# Neural-network predictions

Within ML-r²SCAN+U, the (100) facet of tetragonal ordered Ba0.5Ca0.5F2 in I4_1/amd, no. 141 is found to have a γ_surf of 0.40 J/m².
Within ML-r2SCAN meta-GGA, largely disordered Lu3W on amorphous Al2O3 with 4.5 O/nm² between them (remark: a learned potential made the glass) is found to have an unrelaxed work of adhesion of 3.93 J/m².
NiLa6Po4 in I4/mmm was studied in ML-r2SCAN meta-GGA, where its bulk resistivity at room temperature equals 110 μΩ-cm.
an Al(100) contact on CdTe(110) was studied in ML-r²SCAN+rVV10 with HSE06 band edges (remark: this method failed a lab check), where its n-SBH equals 0.19 eV.